Machine-learning estimates, not calculations

ML-predicted r²SCAN+rVV10 run on P63/mmc Zr(0001) on Pnnm CaBr2(100) (remark: this method failed a lab check: work of separation) finished: work of separation W_sep = 0.97 J m⁻²
ML-predicted r²SCAN+rVV10 run on hexagonal PdTe(101̄0)/TiO₂(100) [P4₂/mnm] stack (remark: this method failed a lab check: work of separation) finished: work of separation W_sep = 0.22 J m⁻²
ML-predicted r²SCAN+rVV10 run on La(001) on W2B(101) (CuAl2 structure) (remark: this method has passed no lab check, and failed one on pairs that react) finished: work of separation W_sep = 3.4 J m⁻²
ML-predicted r²SCAN+rVV10 run on orthorhombic Ag₂BaSnS₄(001)/scheelite CaWO₄(112) stack finished: work of separation W_sep = 0.85 J m⁻²
ML-predicted r²SCAN+rVV10 run on rutile RuO₂(100)/tetragonal NbAs(103) stack finished: work of separation W_sep = 1.66 J m⁻²
ML-predicted r²SCAN+rVV10 run on P42/mnm MoO2(001) on P6222 TaGe2(10-11) finished: work of separation W_sep = 1.52 J m⁻²
ML-predicted r²SCAN+rVV10 run on tetragonal MoSi₂(101)/L-Mg₂NF(101) stack (remark: this method failed a lab check: work of separation) finished: work of separation W_sep = 1.01 J m⁻²
ML-predicted r²SCAN+rVV10 run on monoclinic Co₂Al₉(101)/hexagonal VP(101̄0) stack finished: work of separation W_sep = 2.55 J m⁻²